Estimated by a model fitted to DFT

monoclinic HfO2, nearest-neighbor pair of substitutional Mg on the Hf sublattice and K replacing a Hf atom by ML-estimated HSE06 -> binding energy evaluated at the conduction band's bottom -0.79 eV